Machine-learning estimates, not calculations

| Crystal | Theory | Remark | Result |
|---|---|---|---|
| Na (110)/Mo2N (001) interface | ML-estimated r2SCAN+rVV10 | - | work of separation per unit area 1.18 J/m² |
| C2/m TiO(001) on P4mm BaTiO3(210) | ML-estimated r2SCAN+rVV10 | this method failed a lab check: work of separation | work of separation per unit area 2.71 J/m² |
| Ta5B6 (111)/Rh (110) interface | ML-estimated r2SCAN+rVV10 | - | work of separation per unit area 5.09 J/m² |
| Fm-3m AgBr(100) on C2/m Al2O3(100) | ML-estimated r2SCAN+rVV10 | - | work of separation per unit area 0.43 J/m² |
| Pnma SrRuO3(010) on P21/m ZrSe3(001) | ML-estimated r2SCAN+rVV10 | this method failed a lab check: work of separation | work of separation per unit area 0.81 J/m² |
| Tm (10-10)/CuMnAs (001) interface | ML-estimated r2SCAN+rVV10 | - | work of separation per unit area 3.31 J/m² |
| Pm-3m Ti3AlN(110) on P63/mmc MoS2(0001) | ML-estimated r2SCAN+rVV10 | this method failed a lab check: work of separation | work of separation per unit area 2.25 J/m² |
| Fm-3m Cu(100) on Fm-3m Li3Sb(110) | ML-estimated r2SCAN+rVV10 | this method failed a lab check: work of separation | work of separation per unit area 1.67 J/m² |
| CaTi2O4 (010)/Ta2Si (101) interface | ML-estimated r2SCAN+rVV10 | - | work of separation per unit area 2.48 J/m² |
| TaN (11-20) [P-62m]/Pt2B (0001) interface | ML-estimated r2SCAN+rVV10 | - | work of separation per unit area 2.15 J/m² |
| hexagonal BN (0001)/ZnTe (110) interface | ML-estimated r2SCAN+rVV10 | - | work of separation per unit area 0.24 J/m² |
| film of Sr (111) on HfGeO4 (001) | ML-estimated r2SCAN+rVV10 | this method failed a lab check: a work of adhesion's change between two substrates | interface separation energy 2.33 J/m² |
| YZn (110)/Pd3Te2 (010) interface | ML-estimated r2SCAN+rVV10 | - | work of separation per unit area 2.77 J/m² |
| Rb2PbCl6 (110)/MgSc2S4 (110) interface | ML-estimated r2SCAN+rVV10 | - | work of separation per unit area 0.69 J/m² |
| Mo2GaC (0001)/LaZn5 (10-10) interface | ML-estimated r2SCAN+rVV10 | - | work of separation per unit area 3.69 J/m² |
| film of Ir (001) on BaF2 (111) | ML-estimated r2SCAN+rVV10 | this method failed a lab check: a work of adhesion's change between two substrates | interface separation energy 0.69 J/m² |
| BaMoO4 (001)/Cu3VS4 (100) interface | ML-estimated r2SCAN+rVV10 | - | work of separation per unit area 0.63 J/m² |
| Fm-3m Pd(110) on I4/m Zr5Te4(100) | ML-estimated r2SCAN+rVV10 | - | work of separation per unit area 3.19 J/m² |
| YB2 (10-11)/Ir (110) interface | ML-estimated r2SCAN+rVV10 | - | work of separation per unit area 4.47 J/m² |
| P4/mmm MnPt(101) on I41/amd YSi2(103) | ML-estimated r2SCAN+rVV10 | - | work of separation per unit area 2.79 J/m² |
| V3B2 (100)/CsF (100) interface | ML-estimated r2SCAN+rVV10 | this method failed a lab check: work of separation | work of separation per unit area 0.87 J/m² |
| TaAs (103)/cubic C (100) interface | ML-estimated r2SCAN+rVV10 | this method failed a lab check: work of separation | work of separation per unit area 2.24 J/m² |
| LaGa2 (10-12)/Ta3B2 (110) interface | ML-estimated r2SCAN+rVV10 | - | work of separation per unit area 3.33 J/m² |
| Pt3Ge (112)/Zr5Si3 (10-10) interface | ML-estimated r2SCAN+rVV10 | - | work of separation per unit area 4.78 J/m² |